Machine-learning estimates, not calculations

Crystal	Space group	Case	Theory	Result
GaN (gallium nitride)	-	complex of gallium-site arsenic and gallium-site lithium	estimated HSE06 hybrid DFT	binding energy Eb (isolated defects minus complex) for neutral defects 5.38 eV
monoclinic HfZrO₄ (hafnium zirconium oxide)	Pc, #7	complex of zirconium-site barium and hafnium-site titanium, chemically ordered alloy	estimated HSE06 hybrid DFT	binding energy Eb (isolated defects minus complex) for neutral defects 0.84 eV
4H-SiC	-	complex of silicon-site oxygen and fluorine at an interstitial site	ML-estimated HSE06 hybrid DFT	binding energy Eb (isolated defects minus complex) for neutral defects 3.84 eV
corundum (Al₂O₃)	-	complex of aluminum-site sodium and lithium at an interstitial site	ML-estimated HSE06 hybrid DFT	binding energy Eb (isolated defects minus complex) for Na_Al⁻ + Liᵢ⁺ → (Na_Al-Liᵢ)⁰ 0.91 eV
Si	-	complex of a substitutional zinc impurity and nitrogen at an interstitial site	surrogate HSE06 hybrid DFT	binding energy Eb (isolated defects minus complex) for Zn_Si⁻ + Nᵢ⁰ → (Zn_Si-Nᵢ)⁻ 1.57 eV
beta-Ga2O3	C2/m	interstitial Ga next to interstitial Ga	estimated HSE06 hybrid DFT	binding energy Eb (isolated defects minus complex) for Fermi level in the middle of the gap -2.08 eV
beta-Si₃N₄	P6₃/m, #176	complex of a vacancy on the silicon sublattice and potassium at an interstitial site	ML-estimated HSE06 hybrid DFT	binding energy Eb (isolated defects minus complex) for V_Si⁰ + Kᵢ⁺ → (V_Si-Kᵢ)⁺ 1.45 eV
zinc-blende SiGe	-	complex of germanium-site boron and vanadium at an interstitial site, chemically ordered alloy	ML-predicted HSE06 hybrid DFT	binding energy Eb (isolated defects minus complex) for B_Ge⁻ + vanadiumᵢ⁺ → (B_Ge-vanadiumᵢ)⁰ 0.52 eV
orthorhombic Si₂N₂O	Cmc2₁, #36	complex of nitrogen-site chlorine and silicon-site strontium	estimated HSE06 hybrid DFT	binding energy Eb (isolated defects minus complex) for Cl_N²⁺ + Sr_Si²⁻ → (Cl_N-Sr_Si)⁰ 3.64 eV
MgO (magnesium oxide)	-	complex of hydrogen at an interstitial site and nitrogen at an interstitial site	ML-HSE06 hybrid DFT	binding energy Eb (isolated defects minus complex) for Fermi level at the valence band maximum -0.72 eV
HfSiO4	I41/amd	Si on Hf's site next to interstitial Cl	estimated HSE06 hybrid DFT	binding energy Eb (isolated defects minus complex) for Si_Hf⁺ + Clᵢ²⁺ → (Si_Hf-Clᵢ)³⁺ 1.5 eV
bixbyite In2O3	Ia-3	Mg on In's site next to interstitial Co	estimated HSE06 hybrid DFT	binding energy Eb (isolated defects minus complex) for Mg_In⁻ + Coᵢ⁺ → (Mg_In-Coᵢ)⁰ 0.72 eV
ZrSiO4	I41/amd	Ca on Si's site next to Nb on Si's site	ML-predicted HSE06 hybrid DFT	binding energy Eb (isolated defects minus complex) for neutral defects 3.47 eV
Ge	-	complex of a substitutional arsenic impurity and a substitutional zinc impurity	ML-estimated HSE06 hybrid DFT	binding energy Eb (isolated defects minus complex) for Fermi level at the conduction band minimum 0.87 eV
AlN (aluminum nitride)	-	complex of aluminum-site hafnium and aluminum-site tungsten	estimated HSE06 hybrid DFT	binding energy Eb (isolated defects minus complex) for Hf_Al⁺ + W_Al⁺ → (Hf_Al-W_Al)²⁺ -0.25 eV
cubic diamond (C)	-	complex of a substitutional oxygen impurity and chlorine at an interstitial site	ML-estimated HSE06 hybrid DFT	binding energy Eb (isolated defects minus complex) for neutral defects 4.46 eV